# Surrogate-model predictions for possibly hypothetical materials (not calculations)

Calculations on the (110) face of cubic LiIr₂Al in Fm-3m with ML-RPBE yield an energy of oxygen adsorption with the revised Perdew–Burke–Ernzerhof (RPBE) functional of -0.40 eV.
With ML-RPBE, we obtain for the (100) face of orthorhombic V₈CrTc₆Ru₃ in Pmm2 a *OH adsorption energy ΔE from RPBE of -1.31 eV.